Values estimated by a neural network (not simulated directly)

Calculations on a Si0.75Ge0.125Sn0.125/ZnSSe (93.75% Se) heterostructure on a (001) Si substrate with ML-HSE06+SOC (remark: this method failed a lab check) yield a valence-band offset (Si0.75Ge0.125Sn0.125 minus ZnS0.0625Se0.9375) of 1.15 eV. With ML-r²SCAN+rVV10, we obtain for Sn2GeO4 (space group Pc) a bulk modulus K of 41.9 GPa. Calculations on glassy Te0.64Si0.24Sb0.12 with ML-r²SCAN+rVV10 (remark: a learned potential made the glass) yield an E_form of 0.02 eV per atom. With ML-r²SCAN+rVV10 with HSE06 band edges, we obtain for the tetragonal Cs2HgO2(110)/cubic SiGe(110) heterojunction a valence-band offset (Cs2HgO2 minus SiGe) of -2.09 eV. Calculations on amorphous Hf40As33Ta27 oxide with ML-r²SCAN+rVV10 (remark: a learned potential made the glass) yield a dens. of 6.92 g cm⁻³. Calculations on GeBrF (space group Pnma, orthorhombic) with ML-HSE06 yield a high-frequency relative permittivity of 3.95. Calculations on amorphous Ge28P7Te65 with ML-r²SCAN+rVV10 (remark: a learned potential made the glass) yield a dens. of 5.28 g cm⁻³. With ML-r²SCAN+rVV10, we obtain for LiBH4·H2O (space group P21/c) an E_form of -0.64 eV per atom. With ML-r2SCAN, we obtain for the (101) surface of AgMg2AlS4 (space group I-42m) (from the bulk band edges) a VBM depth below vacuum of 6.20 eV. With ML-r²SCANh, we obtain for Na2YSi2O7 (space group Cc, monoclinic) (remark: without LO-TO splitting) a highest Γ-point phonon frequency of 1109 cm⁻¹. Calculations on Sr4Ta2O9 (space group P-3m1, trigonal) with ML-r2SCAN yield an estimated electronic band gap of 4.50 eV. With ML-r²SCAN+rVV10, we obtain for Ra3TeO6 (11-20) (space group R-3, rhombohedral) a VBM depth below vacuum of 3.88 eV. Calculations on CaGaIr (21-31) (space group P-62m, hexagonal) with ML-r2SCAN yield a γ_surf of 1.11 J m⁻². Calculations on SrCuAs (10-11) (space group P63/mmc, hexagonal) with ML-r2SCAN yield a γ_surf of 0.90 J m⁻². Calculations on N16H28O2S2P4 (space group P-1, triclinic) with ML-r²SCAN+rVV10 yield a hole effective mass of 10.8 m₀. With ML-r2SCAN, we obtain for Pd3Hf2Sn3 (space group Pnma, orthorhombic) an E_form of -0.56 eV per atom.